- amorphous Ta0.68Si0.32O2.01N0.22: ML-r²SCAN+rVV10 (remark: a learned potential made the glass) mass per unit volume 6.18 g/cm^3
- amorphous Ge10Sb11S51Te28: ML-r²SCAN+rVV10 (remark: a learned potential made the glass) E_form -0.08 eV/atom
- Na2SbC4 [C2/m, monoclinic]: ML-HSE06 (remark: without LO-TO splitting) highest optical phonon frequency at Γ 1882 cm^-1
- dithallium triselenide [P1, triclinic], Pb-on-Tl substitution: ML-r²SCAN+rVV10 with HSE06 band edges (remark: further charges may be stable) (0/-) acceptor level above the valence band 0.80 eV
- InSiO3 [R-3, rhombohedral]: ML-r2SCAN electronic dielectric permittivity εel (r2SCAN meta-GGA) 3.81
- SrFeO(AsO4) [P2_12_12_1, orthorhombic]: ML-r²SCAN+U compression modulus 84 GPa
- CdInAsS [R3m, rhombohedral], Mg-on-S substitution: ML-HSE06 (remark: further charges may be stable) (+/0) donor level above the valence band 0.72 eV
- Cu2TeS [R3m]: ML-r²SCAN, from the Fermi surface mean intraband plasma frequency 4.89 eV
- K9Na3Np6SeS20 [I-4m2, tetragonal]: ML-r²SCAN+rVV10 mh* 5.8 m_0
- amorphous Si0.41Ge0.26Hf0.18Zn0.15O0.81N0.69: ML-r²SCAN+rVV10 (remark: a learned potential made the glass) E_form -1.79 eV/atom
- amorphous B2O3–Nb2O5 (75 mol% B2O3, 25 mol% Nb2O5): ML-r²SCAN with HSE06's shift (remark: a learned potential made the glass; this method failed a lab check) estimated Tauc band gap 4.67 eV
- Ga2InSi2Te3 [P42/mnm]: ML-optB86b-vdW heat of formation -0.09 eV/atom
- AlN(000-1)/NbSn2 interface: ML-r²SCAN with HSE06 band edges (remark: this method failed a lab check) electron barrier height 2.80 eV
- cubic CoCr2O4(100)/cubic MgAl2O4(100): ML-r²SCAN+rVV10 with HSE06 band edges VBM of the film relative to the substrate 1.88 eV
- amorphous B2O3-In2O3 (molar ratio 92:8): ML-r²SCAN with HSE06's shift (remark: a learned potential made the glass; this method failed a lab check) estimated Tauc band gap 6.18 eV
- BeScCoS4 [Imma]: ML-r2SCAN ε∞ 9.6
- Li6Cr4Ga2O21 [P4/mmm, tetragonal]: ML-r²SCAN+U+rVV10 compression modulus 50.3 GPa
- AgBi4Te7 [P-6], neutral Te vacancy, Te-rich: ML-r²SCAN+rVV10 ΔEf 0.52 eV
- In5AlS9 [P6_3cm, hexagonal]: ML-HSE06 estimated band gap Eg 1.98 eV
- Mg4Pt3 [I-43d, cubic], (2 1 1) facet: ML-RPBE oxygen adsorption energy calculated with the RPBE functional -0.80 eV
- Sc3CrN4 [P2/c], neutral N vacancy, N-rich: ML-r2SCAN ΔEf 2.98 eV
- amorphous La2O3–Nb2O5–Al2O3 (53 mol% La2O3, 34 mol% Nb2O5, 13 mol% Al2O3): ML-r²SCAN+rVV10 (remark: a learned potential made the glass) modulus of elasticity in tension 82 GPa
- yttrium trialuminide [Pm-3m, cubic]: ML-PBEsol+SOC resistivity ρ at 300 K 9.0 μΩ cm
- Cd2Si3Se7S [P1, triclinic]: ML-r²SCAN and r²SCAN+rVV10 static dielectric constant κ 8.6
- Au(001) bonded to CrB-type NbB(111): ML-r²SCAN+rVV10 (remark: this method failed a lab check) separation work 3.09 J/m²
- Cs2Rb2NaGeWO3F9 [R3m, rhombohedral], (22-43) facet: ML-r2SCAN surface energy σ 0.26 J/m²
- Cr10Sn3Tl3 [Pmmm, orthorhombic]: ML-r²SCAN+rVV10 heat of formation 0.16 eV/atom
- F-43m CuI(111)B on C2/c MgGeO3(11-1): ML-r²SCAN+rVV10 with HSE06 band edges VBM of the film relative to the substrate 3.05 eV
- Ba2Al2Ga2Ir2Pt [R3m, rhombohedral]: ML-r2SCAN compression modulus 73 GPa
- crystalline IrPt/a-HfSiO4 stack: ML-r2SCAN (remark: a learned potential made the glass) unrelaxed work of adhesion 0.74 J/m²
- SnScO4 [Cmmm]: ML-r²SCAN+rVV10 compression modulus 189 GPa
- Rb3CrF6 [P4/mmm, tetragonal]: ML-r²SCAN+U (remark: without LO-TO splitting) highest optical phonon frequency at Γ 563 cm^-1